Estimates, from a fitted model

For each compound: ML-estimated Debye temperature θ_D [K]; ML-estimated enthalpy of formation [eV/atom]; ML-estimated bulk modulus [gigapascals]; ML-estimated volume per atom [Å³]; ML-estimated thermal conductivity k [W/(cm K)]
La2C2.6514N0.2946: 338, -0.46, 90, 17.9, 0.026
FeNdO6RbW: 345, -2.54, 118, 13.4, 0.019
LaGe12Fe4: 381, -0.21, 114, 16.3, 0.039
LaP2Pd: 324, -1.14, 102, 19.9, 0.078
LaCu0.4Te1.9S0.1 (space group Pbcm): 215, -1.41, 55, 29, 0.008
Nb0.8Ti0.2: 265, -0.05, 153, 17.9, 0.20
BaN2Sb2: 231, -0.35, 48.9, 22, 0.036
LaGe12Ru4: 362, -0.35, 131, 17.3, 0.028
Ni0.9Fe0.1O: 585, -1.30, 194, 9.3, 0.13
NbNiSb2: 306, -0.37, 119, 19.3, 0.14
Ti5AlIn2: 355, -0.28, 108, 18.2, 0.037
MnP2Sr2: 296, -1.09, 50.0, 25, 0.023
In0.05Al1.95SiO5: 817, -3.34, 167, 10.2, 0.075
PrCdAg: 180, -0.35, 60, 24, 0.11
Sr2CuTe0.88W0.12O6: 393, -2.20, 129, 12.5, 0.026
Be22Co (space group Fd-3m): 1110, -0.07, 134, 8.2, 0.57
HfP1.9Se0.1: 417, -1.05, 144, 16.8, 0.062
Dy26In9Ni8: 208, -0.48, 58, 25, 0.056
Ge3HfRu: 338, -0.54, 145, 16.6, 0.12
NiH2: 589, 0.01, 144, 5.8, 0.40
B2Ir2Mo: 291, -0.33, 298, 11.1, 0.15
C4O2Rh: 255, -0.28, 21.4, 15.4, 0.08
CeGePd3: 219, -0.85, 105, 18.1, 0.048
As3F12NbO: 211, -2.40, 12.9, 15.8, 0.009